Surrogate-model predictions

{"formula": "hexagonal SrP(10-10) grown on orthorhombic BaZnF4(010)", "xc": "estimated r²SCAN+rVV10", "interface separation energy [J m⁻²]": 0.94}
{"formula": "cubic NdSe(100) grown on hexagonal V2AlC(10-10)", "xc": "estimated r²SCAN+rVV10", "interface separation energy [J m⁻²]": 1.4}
{"formula": "Ti(0001) deposited on TiSi(210)", "xc": "estimated r²SCAN+rVV10", "remark": "this method has passed no lab check, and failed one on pairs that react", "work of interfacial separation per unit area [J m⁻²]": 3.84}
{"formula": "cubic Pt(111) grown on cubic Ir(110)", "xc": "estimated r²SCAN+rVV10", "interface separation energy [J m⁻²]": 4.53}